fcc Pd(110)/cubic GaSb(110)
functional: ML-r²SCAN+rVV10 with HSE06 band edges
remark: this method failed a lab check
Schottky barrier Φ$_{n}$: 0.54 eV

amorphous Al64Si27Sn9 oxide
functional: ML-r²SCAN
remark: a learned potential made the glass
static k value: 7.8

SnPtSi (space group Pnma)
functional: ML-r²SCAN
direction-averaged coefficient of linear thermal expansion (CLTE) at 300 K: 12.4 ×10⁻⁶ K⁻¹

K3Zn2Ag3C10 (space group P4/mmm), (001) surface
functional: ML-RPBE
DFT-RPBE adsorption energy E$_{ads}$ of H: 0.69 eV

Mg$_{4}$InHg$_{3}$Pd$_{4}$ (space group Pmm2, orthorhombic)
functional: ML-r²SCAN
bulk resistivity at room temperature: 12.0 uOhm cm

amorphous Si$_{0.65}$B$_{0.35}$O$_{0.48}$N$_{0.9}$
functional: ML-r²SCAN with HSE06's shift
remark: a learned potential made the glass; this method failed a lab check
estimated Tauc gap: 4.72 eV

Ca$_{5}$Ga$_{2}$Al$_{3}$Ge (space group P$\bar{6}$m2, hexagonal)
functional: ML-r²SCAN
G: 31.1 GPa

fcc Al, dilute Ir impurity
functional: ML-r²SCAN
ΔH$_{sol}$ (elemental solute reference): -2.21 eV